Surrogate-model predictions

P4/mmm MnPd(001) on Pm-3m VRh3(110) by estimated r²SCAN+rVV10 -> interfacial work of separation 4.28 J/m^2
hexagonal NdGa2 (0001)/antifluorite sodium telluride (111) by estimated r²SCAN+rVV10 (remark: this method failed a lab check: work of separation) -> interfacial work of separation 0.69 J/m^2
cubic Mo3Ge (111)/rock-salt terbium nitride (100) by estimated r²SCAN+rVV10 (remark: this method failed a lab check: work of separation) -> interfacial work of separation 2.84 J/m^2
tetragonal dicobalt boride (110)/ferroelectric orthorhombic zirconia (100) by estimated r²SCAN+rVV10 (remark: this method failed a lab check: work of separation) -> interfacial work of separation 2.28 J/m^2
Fdd2 PtF4(110) on I41/a SrMoO4(101) by estimated r²SCAN+rVV10 -> interfacial work of separation 0.81 J/m^2
Fm-3m Pt(110) on Fm-3m GeTe(100) by estimated r²SCAN+rVV10 (remark: this method failed a lab check: work of separation) -> interfacial work of separation 2.75 J/m^2
cubic calcium (110)/cubic lanthanum dihydride (111) by estimated r²SCAN+rVV10 -> interfacial work of separation 0.81 J/m^2
zinc-blende aluminum antimonide (100)/tetragonal Ba3In2O6 (001) by estimated r²SCAN+rVV10 -> interfacial work of separation 1.58 J/m^2
rhombohedral antimony (0001)/hexagonal cadmium selenide (11-20) by estimated r²SCAN+rVV10 (remark: this method failed a lab check: work of separation) -> interfacial work of separation 0.27 J/m^2
rhombohedral molybdenum disulfide (0001)/orthorhombic strontium stannate (001) by estimated r²SCAN+rVV10 -> interfacial work of separation 0.42 J/m^2
rock-salt lanthanum bismuthide (100)/δ-NbN (100) by estimated r²SCAN+rVV10 -> interfacial work of separation 1.17 J/m^2
CsCl-type LiTl (110)/rock-salt neodymium antimonide (100) by estimated r²SCAN+rVV10 -> interfacial work of separation 0.84 J/m^2
cubic neodymium monoselenide (100)/cubic lithium bromide (100) by estimated r²SCAN+rVV10 (remark: this method failed a lab check: work of separation) -> interfacial work of separation 0.44 J/m^2
tetragonal InGaAs2 (100) [zincblende (110)]/orthorhombic SrN6 (011) by estimated r²SCAN+rVV10 -> interfacial work of separation 0.57 J/m^2
hexagonal samarium (0001)/trigonal zirconium disulfide (0001) by estimated r²SCAN+rVV10 (remark: this method failed a lab check: work of separation) -> interfacial work of separation 2.9 J/m^2
P63/mmc V2AlC(0001) on P-3m1 BaMg2P2(0001) by estimated r²SCAN+rVV10 (remark: this method failed a lab check: work of separation) -> interfacial work of separation 2.43 J/m^2
tetragonal Cr5B3 (001)/defect chalcopyrite zinc aluminum selenide (100) by estimated r²SCAN+rVV10 (remark: this method failed a lab check: work of separation) -> interfacial work of separation 2.18 J/m^2
trigonal Li2CeP2 (0001)/orthorhombic BaCu2Se2 (100) by estimated r²SCAN+rVV10 -> interfacial work of separation 1.17 J/m^2
tetragonal titanium diantimonide (101)/cubic zinc selenide (110) by estimated r²SCAN+rVV10 (remark: this method failed a lab check: work of separation) -> interfacial work of separation 0.7 J/m^2
P4/mmm NbIr(100) on P21/c As2Se3(010) by estimated r²SCAN+rVV10 (remark: this method failed a lab check: work of separation) -> interfacial work of separation 2.65 J/m^2
fcc gold (110)/tetragonal zinc germanium arsenide (101) by estimated r²SCAN+rVV10 (remark: this method failed a lab check: work of separation) -> interfacial work of separation 1.37 J/m^2
lead fluoride (111) (fluorite type)/iridium (001) interface by estimated r²SCAN+rVV10 (remark: this method failed a lab check: a work of adhesion's change between two substrates) -> interfacial work of separation 1.03 J/m^2
β-W (111)/antiperovskite Ti3InN (111) by estimated r²SCAN+rVV10 -> interfacial work of separation 4.64 J/m^2
β-PbF2 (110)/trigonal CaMg2Sb2 (0001) by estimated r²SCAN+rVV10 -> interfacial work of separation 0.99 J/m^2